1. FrF·H2O (Pnma): ML-r²SCAN average electron effective mass 0.41 m_e
2. Sr4DyYAg2S8 (P2/m): ML-r²SCAN+rVV10 average electron effective mass 0.55 m_e
3. MgPt3O6 (P1): ML-r²SCAN+U average electron effective mass 2.20 m_e
4. AlTeF7 (Pc): ML-r²SCAN+rVV10 average electron effective mass 1.99 m_e
5. ScAsO3 (C2/c): ML-r²SCAN average electron effective mass 1.25 m_e
6. HfTiAl4Ag4Te12 (P-1): ML-r²SCAN average electron effective mass 2.9 m_e
7. Sr3Bi2 (I-4m2): ML-r²SCAN+rVV10 average electron effective mass 0.140 m_e
8. Tl3Fe2HO2F6 (P6_3/mmc): ML-r²SCAN average electron effective mass 9.5 m_e